C10H13Cl3Te2Se (space group P-1) by ML-r²SCAN+rVV10 shifted to the HSE06 gap → α_dir(589 nm) 0 per μm